ML estimates for real and hypothetical materials (not first-principles results).

When Tc4Si7 (P-4c2) is calculated with ML-r²SCAN, the hole mass is 0.79 m_e.
We ran ML-r²SCAN on La2GeRuO8 (C2) and found that its hole mass is 8.5 m_e.